## crystalline AuNb on an Al$_{2}$O$_{3}$ substrate
ML-r2SCAN results
remark: a learned potential made the glass
W$_{sep}$ (unrelaxed): 2.2 J/m2

## largely disordered Al$_{3}$Ir on a SiO$_{2}$ substrate
ML-r2SCAN results
remark: a learned potential made the glass
W$_{sep}$ (unrelaxed): 1.4 J/m2

## largely disordered Be3W on amorphous Al2O3
ML-r2SCAN results
remark: a learned potential made the glass
W$_{sep}$ (unrelaxed): 3.1 J/m2

## crystalline Zn$_{3}$Mo on a ZrO$_{2}$ substrate
ML-r2SCAN results
remark: a learned potential made the glass
W$_{sep}$ (unrelaxed): 1.5 J/m2

## ZrSi on a SiO$_{2}$ substrate
ML-r2SCAN results
remark: a learned potential made the glass
W$_{sep}$ (unrelaxed): 1.3 J/m2

## BaSc on a ZrO$_{2}$ substrate
ML-r2SCAN results
remark: a learned potential made the glass
W$_{sep}$ (unrelaxed): 3.3 J/m2

## W3Au on amorphous ZrO2
ML-r2SCAN results
remark: a learned potential made the glass
W$_{sep}$ (unrelaxed): 2.0 J/m2

## crystalline Mo$_{3}$HfC$_{4}$ on an Al$_{2}$O$_{3}$ substrate, interfacial oxygen 4.5 nm⁻²
ML-r2SCAN results
remark: a learned potential made the glass
W$_{sep}$ (unrelaxed): 2.4 J/m2

## Cd3Ta on amorphous Al2O3
ML-r2SCAN results
remark: a learned potential made the glass
W$_{sep}$ (unrelaxed): 0.7 J/m2

## Ir$_{3}$Fe on a SiO$_{2}$ substrate
ML-r2SCAN results
remark: a learned potential made the glass
W$_{sep}$ (unrelaxed): 0.7 J/m2

## largely disordered AlY on amorphous HfO2 with 4.5 O/nm² between them
ML-r2SCAN results
remark: a learned potential made the glass
W$_{sep}$ (unrelaxed): 3.4 J/m2

## largely disordered CrPd on an Al$_{2}$O$_{3}$ substrate, interfacial oxygen 2 nm⁻²
ML-r2SCAN results
remark: a learned potential made the glass
W$_{sep}$ (unrelaxed): 2.1 J/m2

## largely disordered La$_{3}$Pt on a HfO$_{2}$ substrate, interfacial oxygen 2 nm⁻²
ML-r2SCAN results
remark: a learned potential made the glass
W$_{sep}$ (unrelaxed): 3.8 J/m2

## crystalline CuTa on a HfO$_{2}$ substrate, interfacial oxygen 7 nm⁻²
ML-r2SCAN results
remark: a learned potential made the glass
W$_{sep}$ (unrelaxed): 3.3 J/m2

## crystalline Ru3TcC4 on amorphous HfSiO4 with 2 O/nm² between them
ML-r2SCAN results
remark: a learned potential made the glass
W$_{sep}$ (unrelaxed): 1.4 J/m2

## crystalline Lu3MoN4 on amorphous HfO2
ML-r2SCAN results
remark: a learned potential made the glass
W$_{sep}$ (unrelaxed): 2.6 J/m2

## CoRe on a HfO$_{2}$ substrate, interfacial oxygen 2 nm⁻²
ML-r2SCAN results
remark: a learned potential made the glass
W$_{sep}$ (unrelaxed): 2.6 J/m2

## AlRh on amorphous ZrO2
ML-r2SCAN results
remark: a learned potential made the glass
W$_{sep}$ (unrelaxed): 2.1 J/m2

## Hf3Sr on amorphous HfSiO4
ML-r2SCAN results
remark: a learned potential made the glass
W$_{sep}$ (unrelaxed): 2.3 J/m2

## crystalline HfMoC$_{2}$ on a HfO$_{2}$ substrate, interfacial oxygen 2 nm⁻²
ML-r2SCAN results
remark: a learned potential made the glass
W$_{sep}$ (unrelaxed): 3.7 J/m2

## largely disordered Ni$_{3}$Hf on a HfSiO$_{4}$ substrate, interfacial oxygen 7 nm⁻²
ML-r2SCAN results
remark: a learned potential made the glass
W$_{sep}$ (unrelaxed): 2.4 J/m2

## crystalline Cr$_{3}$TiN$_{4}$ on an Al$_{2}$O$_{3}$ substrate
ML-r2SCAN results
remark: a learned potential made the glass
W$_{sep}$ (unrelaxed): 1.3 J/m2

## Mo$_{3}$Sn on an Al$_{2}$O$_{3}$ substrate
ML-r2SCAN results
remark: a learned potential made the glass
W$_{sep}$ (unrelaxed): 0.7 J/m2

## Cu$_{3}$Pd on a HfO$_{2}$ substrate
ML-r2SCAN results
remark: a learned potential made the glass
W$_{sep}$ (unrelaxed): 1.2 J/m2